Surrogate-model predictions

rutile TiO2 (space group P42/mnm), Ga_{Ti}–S_{O} center by estimated HSE06 => binding energy (positive if they attract) (Ga_Ti(-1) + S_O(+4) → Ga_Ti–S_O(+3)) 0.86 eV